the junction between In₀.₆₂₅Al₀.₃₇₅As₀.₃₇₅Sb₀.₆₂₅ and Mg₀.₈₇₅Hg₀.₁₂₅Se, coherently strained to (110)-oriented InP was studied in ML-HSE06 + SOC (remark: this method failed a lab check), where its electron barrier from the first layer into the second equals -0.03 eV.
Within ML-r2SCAN with HSE06 band edges, Ni on Cu's site in YCuS2 (Pnma) (remark: further charges may be stable) is found to have a transition level above valence band (0/-1) of 1.85 eV.
Within ML-hybrid DFT (HSE06), C₉H₁₆In₉NO (P-1) is found to have an estimated band gap of 2.13 eV.
a cubic GaAs(110)/tetragonal PbClF(001) stack was studied in ML-r2SCAN+rVV10 with HSE06 band edges, where its valence offset (film less substrate) equals 2.97 eV.
The neutral Ni vacancy (VNi) in CaNi₃Au₈C₉ (I-4m2) (under nickel-rich conditions) was studied in ML-DFT (r2SCAN), where its defect formation energy equals 1.86 eV.
Within ML-DD-RSH-CAM, Br replacing S (BrS) in Sb₂AsS₂ (C2/m) (remark: further charges may be stable) is found to have a transition level above valence band (+1/0) of 0.59 eV.
Ta on W's site in Na3Ag3W2O6F6 (R-3) was studied in ML-hybrid DFT (HSE06) (remark: further charges may be stable), where its transition level above valence band (0/-1) equals 0.85 eV.
BiSbTe₂S (R3m) was studied in ML-r2SCAN+rVV10, where its mean electron mass equals 0.167 m_e.
Cu replacing Fr (CuFr) in Fr₂RbSb (F-43m) was studied in ML-r2SCAN with HSE06 band edges (remark: further charges may be stable), where its transition level above valence band (0/-1) equals 0.86 eV.
Within ML-DD-RSH-CAM, Zr replacing Al (ZrAl) in Ga₂AlSb₃ (I-4m2) (remark: further charges may be stable) is found to have a transition level above valence band (0/-1) of 1.01 eV.
Within ML-DFT (r2SCAN), a (110)-oriented surface of Zn₄B₆O₁₂Te (I-43m) (from the bulk band edges) is found to have an ionization energy of 7.53 eV.
The (10-11) surface of RbHg2InO4 (R-3m) was studied in ML-DFT (r2SCAN), where its surface energy equals 0.47 J/m2.
Within ML-DFT (r2SCAN), Ag/Si site exchange in BaAg₂Si₂ (I4/mmm) (charge: 0) is found to have an energy to exchange two nearby atoms of 0.52 eV.
A (311)-oriented surface of Sc₂Pt₆B (Fm-3m) was studied in ML-DFT (r2SCAN), where its surface energy equals 1.55 J/m2.
VB₂O₅ (Amm2) was studied in ML-r2SCAN+U, where its mean linear thermal expansion at 300 K equals 5.6 ppm/K.
ZnIn₂SnSb₄ (P4/mmm) was studied in ML-r2SCAN+rVV10, where its estimated band gap equals 0.00 eV.